Estimates from a network trained on simulations for materials that may not exist.

We ran ML-r2SCAN on glassy Ni65Zn26Si9 (remark: a learned potential made the glass) and found that its density (d) is 8.32 g/cm³.
When amorphous Fe78B11W7Co4 is calculated with ML-r2SCAN (remark: a learned potential made the glass), the density (d) is 8.71 g/cm³.